ML-r²SCAN predicts that Sr5Ir2O14 [Pm, monoclinic] has a phonon free energy at 200 K of 44.1 meV/atom.
ML-r²SCAN+U gives DyBiO3 [C2, monoclinic] a phonon free energy at 200 K of 32.6 meV/atom.